Task: estimate the ML-r2SCAN+rVV10 result for CaCeK2Cl8 in P2/m.
Answer: hole effective mass 7.1 m0

Q: What does ML-r2SCAN meta-GGA give for FeLa deposited on a-ZrO₂ (remark: a learned potential made the glass)?
A: The ideal work of separation with unrelaxed surfaces is 3.12 J m-2.

Q: What does ML-r2SCAN with HSE06's shift give for amorphous La-Ti-Al-O-N (cation ratio La:Ti:Al = 82:11:7, N/(N+O) = 0.5) (remark: a learned potential made the glass; this method failed a lab check)?
A: The predicted optical gap E_opt from Tauc extrapolation is 2.82 eV.

Q: What does ML-r2SCAN+rVV10 with HSE06 band edges give for the Li₂O (111)–Al (001) interface?
A: The n-type Schottky barrier height is 5.00 eV.